These calculated values have been blurred a little, so none is exact

crystal  space group  system  theory  remark  result
wurtzite GaN  -  complex of Sc substituting for Ga and a Ga atom at an interstitial site  approximate HSE06  Sc_Ga–Ga_i(+3) has rearranged away from the named sites  energy lowering upon pairing, Sc_Ga(0) + Ga_i(+3) → Sc_Ga–Ga_i(+3) 1.62 eV
monoclinic ZrO2  P21/c  H_i-H_i pair  approximate HSE06  -  binding energy (positive if they attract) (H_i(-1) + H_i(-1) → H_i–H_i(-2)) 0.32 eV
hexagonal La2O3  -  complex of Hf substituting for La and Zr in place of one La atom  approximate HSE06  -  binding energy of the +2 complex -0.23 eV
wurtzite ZnO  -  one S atom in place of a host O atom next to a vacancy on the Zn sublattice  approximate HSE06  S_O–v_Zn can rearrange into a lower defect  binding energy with pair and constituents neutral 2.32 eV
α-quartz SiO2  -  first-neighbour pair formed by an extra F atom between lattice sites and one Mg atom in place of a host Si atom  approximate HSE06  Mg_Si–F_i(-3) may not be converged; Mg_Si–F_i can rearrange into a lower defect; F_i can rearrange into a lower defect  binding energy evaluated at the conduction band's bottom -1.4 eV
β-Si3N4  P63/m  phosphorus in place of one silicon atom next to an extra, interstitial hydrogen atom  approximate HSE06  -  energy released by the reaction P_Si(+1) + H_i(-1) → P_Si–H_i(0) 1.26 eV
HfZrO4  Pc  substitutional Mg on the Hf site and the F_O substitutional defect side by side, an ordered alloy  approximate HSE06  the host may rearrange around F_O–Mg_Hf(+1); the host may rearrange around Mg_Hf(0)  energy released by the reaction F_O(+1) + Mg_Hf(0) → F_O–Mg_Hf(+1) 1.35 eV
4H-SiC  -  single Si atom replacing C directly beside a single H interstitial  approximate HSE06  -  binding energy for Si_C(0) + H_i(+1) → Si_C–H_i(+1) 0.71 eV
c-BAs  -  single Si atom replacing B and Si on the B sublattice on neighbouring sites  approximate HSE06  -  pair binding energy (Si_B(+1) + Si_B(+1) + e⁻ → Si_B–Si_B(+1)) -0.23 eV
β-Ga2O3  -  complex of Sn in place of one Ga atom and a vacant O site  approximate HSE06  Sn_Ga–v_O(+3) has rearranged away from the named sites  pair binding energy for a Fermi level at mid-gap -0.97 eV
α-Al2O3  -  Si at a site normally held by Al and a single Ge atom replacing Al side by side  approximate HSE06  -  binding energy when E_F lies at the valence band's top -0.19 eV
diamond cubic Si  Fd-3m  complex of Ga on the Si sublattice and the Ga-on-Si substitution at nearest-neighbour separation  approximate HSE06  -  energy lowering upon pairing, Ga_Si(-1) + Ga_Si(-1) → Ga_Si–Ga_Si(-2) -0.32 eV